Surrogate-model predictions

monoclinic HfO2, interstitial Hf next to interstitial N / estimated HSE06 / fixed-charge binding energy for Hf_i(+2) + N_i(-3) → Hf_i–N_i(-1) 2.34 eV